Machine-learning estimates, not calculations

At the surrogate r2SCAN+rVV10 level, the rutile-structured zinc fluoride (100)/bismuth(0001) interface (remark: this method has passed no lab check, and failed one on pairs that react) shows a work of separation of 0.28 J/m².

According to surrogate r2SCAN+rVV10, bct protactinium(110) grown on tetragonal copper aluminum disulfide (101) (remark: this method failed a lab check: work of separation) has a work of separation of 2.17 J/m².